Estimates, from a fitted model

ML-estimated bandgap [electronvolts]:
As0.3MnOP0.7Pr 0.8
K0.01Rb0.99H 4.8
Ca0.05Ba3.95Ta2O9 4.6
H2MgCN3MoF3 3.8
BeS0.2Te0.8 2.8
NaCdCl3 5.1
Zn0.01Ga0.99As0.98Se0.02 1.4
RbNi2H2C3N3O 2.8
GeFe4S8 0.74
Ca3Ga2Cl2O5 4.7
GeZr0.4Ti0.6Se3 0.75
Ca3.75Ce0.25Bi3 0.40
KTi1.8V0.2F7 4.7
RbHgBr3 3.0
Sb2Te2.91S0.09 0.31
Al0.1Ga0.9Se 2.2
Na5AgSi2S7 3.2
Rb2ZnGe3Se8 2.3
RbLa(TeO3)2 3.7
Zn0.55S0.3Ga0.7P0.45 1.8
K2SeBr2O9 4.3
RbGaSe2 2.7
Ho4AlAsSe9 1.5
EuEr0.9Dy0.1CuS3 1.9
Ca1.88Ba0.12MoO5 3.6
InP0.93Sb0.07 1.2
GdVSe1.5S0.5O8 (No. 11) 2.8
CaBiBrO2 3.4
RbBi(VSe3)2 0.63
CdSi0.85Ge0.15As2 1.4
Br7O7Re3 2.1
Cs6KCrSi3S11 2.3